Compound & Space group & Case & Method & Isotopically pure lattice thermal conductivity [W m-1 K-1] \\
\hline
NiAu2ZrO4 & C2/c & at 300 K & ML-r2SCAN+U & 7.4 \\